{"formula": "K6LuHg3Au3O12", "sg": "P-1", "xc": "ML-r²SCAN", "energy separation between the two lowest conduction bands [eV]": 0.44}
{"formula": "tetragonal Al3AgNd2Ge4", "sg": "P-4m2", "xc": "ML-r²SCAN", "unscreened Drude plasma frequency ħω_p [eV]": 4.52}
{"formula": "cubic PtAl(100) on an orthorhombic Y3Ge5(011) substrate", "xc": "ML-r²SCAN+rVV10", "V_CPD [eV]": 0.50}
{"formula": "CdTe0.25S0.75/Cd0.5Hg0.5Se heterostructure, (001) orientation, at the in-plane lattice constant of InP", "xc": "ML-HSE06 + spin-orbit coupling", "predicted Eg(Hg0.5Cd0.5Se) [eV]": 0.510}